Rough figures, taken from calculations and perturbed at random.

Here the migration barrier in all three dimensions for the S–vacancy pair moving on the Se sublattice in cubic ZnSe (F-43m, zinc-blende, q=+2) is given by approximate HSE06 as about 1.66 eV.
The table lists the approximate HSE06 + spin-orbit coupling valence band lineup (In0.3125Al0.6875P measured from AlAs0.375P0.625) for the InxAl1−xP (x = 0.3125)/AlAs1−xPx (x = 0.625) heterojunction, pseudomorphic on GaAs(001) as about -0.1 eV.
Our approximate HSE06 estimate of the (2+/0) CTL above the VBM for the Si_Hf–O_i complex in monoclinic HfZrO4 (Pc, chemically ordered alloy) is 1.11 eV.
For reference, the approximate HSE06 E_mig along [0 0 1] for Cu hopping between interstitial positions in orthorhombic HfO2 (Pca2_1, polar orthorhombic, q=+2, unpaired electrons: 1) is 1.91 eV.
This section concerns F hopping between interstitial positions in hexagonal WS2 (P6_3/mmc, bulk 2H, q=-1) (remark: r2SCAN's barrier changed by -0.12 eV from the smaller supercell to the larger, so it may not be converged in the cell's size), whose Em in the (0 0 1) plane in approximate r2SCAN is about 1.18 eV.
For the work of separation W_sep without relaxation for crystalline Mo3TiN4 on a-ZrO2, with 2 O/nm² at the interface (remark: a learned potential made the glass), the approximate r2SCAN value is about 3.00 J m⁻².
